Machine-learning estimates, not calculations

1. monoclinic hafnia, complex of a Ba atom occupying a Hf lattice site and a Hf-site vacancy: ML-estimated HSE06 pair binding energy for (Ba_Hf-V_Hf)′′′′ formed from Ba_Hf′′ + V_Hf′′ (> 0 is attractive) 1.51 eV
2. 3C-silicon carbide, complex of a Cl atom occupying a C lattice site and an In atom occupying a C lattice site: ML-HSE06 pair binding energy for (Cl_C-In_C)••• formed from Cl_C••• + In_C× (> 0 is attractive) 0.35 eV
3. monoclinic ZrO2 [P21/c], W on Zr's site next to interstitial Cl: surrogate HSE06 pair binding energy for (W_Zr-Clᵢ)′′ formed from W_Zr′ + Clᵢ′ (> 0 is attractive) 0.36 eV
4. monoclinic HZO (HfZrO₄) [Pc], complex of a La atom occupying a Hf lattice site and a Sc atom occupying a Hf lattice site, an ordered alloy: estimated HSE06 pair binding energy for neutral defects (> 0 is attractive) 1.01 eV